{"compound": "ZnMg₃O₄", "space_group": "P4/mmm", "system": "aluminum incorporated on the zinc sublattice", "method": "ML-r2SCAN with HSE06 band edges", "remark": "further charges may be stable", "(0/+) thermodynamic transition level above the valence band edge [eV]": 4.52}
{"compound": "RuRb₄O₅", "space_group": "C2", "system": "ruthenium self-interstitial", "method": "ML-r2SCAN with HSE06 band edges", "remark": "further charges may be stable", "(0/+) thermodynamic transition level above the valence band edge [eV]": 1.56}